Machine-learning estimates, not calculations

surrogate HSE06 run on bixbyite In₂O₃, B_In-Si_In complex (remark: shallow levels aren't counted) finished: ε(3+/2+) − Ev = 0.14 eV
ML-estimated HSE06 run on 4H-SiC, Sc_C-Sc_Si complex (remark: shallow levels aren't counted) finished: ε(+/0) − Ev = 1.03 eV
estimated HSE06 run on GaN, C_Ga-Lu_Ga complex (remark: shallow levels aren't counted) finished: ε(2+/+) − Ev = 0.35 eV
ML-predicted HSE06 run on ferroelectric orthorhombic HfO₂, Lu_Hf-Va_Hf complex (remark: shallow levels aren't counted) finished: acceptor ionization energy (0/-) = 1.08 eV
estimated HSE06 run on AlN, O_N-Clᵢ complex (remark: shallow levels aren't counted) finished: ε(2+/+) − Ev = 2.11 eV
ML-estimated HSE06 run on alpha-Al₂O₃ (R3̄c), Se_O-Hᵢ complex (remark: shallow levels aren't counted) finished: ε(2+/+) − Ev = 1.28 eV
surrogate HSE06 run on InGaZnO₄ (P2/m), Mn_Ga-Feᵢ complex, an ordered alloy (remark: shallow levels aren't counted) finished: ε(+/0) − Ev = 2.9 eV
ML-predicted HSE06 run on m-ZrO₂, In_Zr-S_O complex (remark: shallow levels aren't counted) finished: ε(3+/+) − Ev = 1.7 eV
ML-predicted HSE06 run on ordered Hf₀.₅Zr₀.₅O₂ (Pc), Ge_Hf-Va_Hf complex, an ordered alloy (remark: shallow levels aren't counted) finished: acceptor ionization energy (0/-) = 1.65 eV
ML-predicted HSE06 run on cubic diamond (C), Si_C-Sn_C complex (remark: shallow levels aren't counted) finished: ε(2+/+) − Ev = 0.2 eV
estimated HSE06 run on GaAs, Te_As-Nᵢ complex (remark: shallow levels aren't counted) finished: ε(+/0) − Ev = 0.18 eV
ML-predicted HSE06 run on diamond cubic Si (Fd-3m), As on Si's site next to Mn on Si's site (remark: shallow levels aren't counted) finished: ε(+/0) − Ev = 0.53 eV